Learned estimates of DFT results for possibly hypothetical materials (not calculations)

Formula; Space group; Functional; Remark; Result
LuPt2; Fd-3m; ML-r2SCAN meta-GGA; probably metallic, and in good metals electrons carry most of the heat; κ_min 0.690 W/(m·K)
AlRh5; #65; ML-r2SCAN meta-GGA; -; C66 151.7 GPa
As3NaO12Te2; #2; ML-r2SCAN meta-GGA; -; valence-band separation E_v1 − E_v2 0.109 eV
CdPd2Al2; P-3m1; ML-r2SCAN meta-GGA; -; smallest principal plasma frequency 6.07 eV